MoB/AlGaN$_2$(000$\bar{1}$) interface; ML-r2SCAN with HSE06 band edges (remark: this method failed a lab check); electron Schottky barrier 1.3 eV
In/F-terminated diamond(001) interface; ML-r2SCAN with HSE06 band edges (remark: this method failed a lab check); electron Schottky barrier 1.1 eV
Hf$_2$Ga$_3$/ZnTe(001) interface; ML-r2SCAN with HSE06 band edges (remark: this method failed a lab check); electron Schottky barrier 1.3 eV
PtSi on c-BN(001); ML-r2SCAN with HSE06 band edges (remark: this method failed a lab check); electron Schottky barrier 3.1 eV
HfRh$_3$/β-Ga$_2$O$_3$(100) interface; ML-r2SCAN with HSE06 band edges (remark: this method failed a lab check); electron Schottky barrier 0.4 eV
HfW$_2$/InGaAs$_2$(001) interface; ML-r2SCAN with HSE06 band edges (remark: this method failed a lab check); electron Schottky barrier -0.1 eV
CrPt$_3$/3C-SiC(110) interface; ML-r2SCAN with HSE06 band edges (remark: this method failed a lab check); electron Schottky barrier 0.7 eV
Mo/ZnO(0001) interface; ML-r2SCAN with HSE06 band edges (remark: this method failed a lab check); electron Schottky barrier -0.4 eV